At the ML-r2SCAN+U level, Fe7IrO12 [P63mc, #186] shows an electron band mass of 7 m₀.
According to ML-r2SCAN+rVV10, Fddd RuAl2(111) on Fm-3m Cu(100) (remark: this method failed a lab check) has a work of separation of 3.0 J/m².
At the ML-r2SCAN level, LaPdPtSi [P4/nmm, #129] shows a shear modulus of 35 GPa.
According to ML-BEEF-vdW, on RPBE's structures, the (110) surface of Gd4Sn3GeO14 [Fd-3m] has an OH adsorption energy (BEEF-vdW) of -0.6 eV.
At the ML-r2SCAN level, U8Ag2Ga [C2/m, #12] shows an E_f of 0.0 eV/atom.
According to ML-r2SCAN+rVV10, amorphous Hf48K23Au15Si14 oxide (remark: a learned potential made the glass) has an elastic modulus of 74 GPa.
At the ML-r2SCAN+rVV10 with HSE06 band edges level, the Sb (0001)/WSe2 monolayer junction (remark: this method failed a lab check) shows an n-type Schottky barrier height of 0.6 eV.
According to ML-r2SCAN, the PdCu3–BP (110) interface has an interface energy per unit area of 1.6 J/m².
At the ML-r2SCAN level, La4YScV6O24 [F222, #22] shows a predicted band gap Eg of 3.3 eV.
At the ML-r2SCAN level, PtScF7 [P21/c] shows a static dielectric constant κ of 7.
At the ML-r2SCAN with HSE06 band edges level, Cl substituting for S in manganese phosphorus trisulfide [P21/c, #14] (remark: further charges may be stable) shows a (+1/0) thermodynamic transition level above the valence band edge of 1.6 eV.
According to ML-r2SCAN+rVV10, a-Al0.91B0.09O1.5 (remark: a learned potential made the glass) has a dens. of 3.1 g/cm3.
At the ML-r2SCAN with HSE06's shift level, a-Nb0.24As0.49Te0.27 (remark: a learned potential made the glass; this method failed a lab check) shows a predicted band gap energy by the Tauc method of 1.2 eV.
At the ML model of the study of adsorption in HSE06+D4 (starting from r2SCAN's structures) level, a (001) slab of Ni2Te [Cmcm, #63] shows a HSE06-D4 adsorption energy of CO of -0.5 eV.
According to ML-HSEsol, BeBi4S7 [P1, #1] (remark: without LO-TO splitting) has a top zone-centre optical mode of 617 1/cm.
According to ML-r2SCAN+rVV10, amorphous Ag72Hf28 oxide (remark: a learned potential made the glass) has a dens. of 8.5 g/cm3.